monoclinic H4Ni3Sb2O10 (space group No. 9) / ML-r2SCAN+U / bulk modulus B0 113 GPa